Task: estimate the ML-r²SCAN+rVV10 with HSE06 band edges result for CdZnTe2 (112) [P-4m2] [zincblende (110)] grown on BaSnO3 (100) [Pm-3m], coincidence cell 2.
Answer: VBM of CdZnTe2 relative to BaSnO3 2.40 eV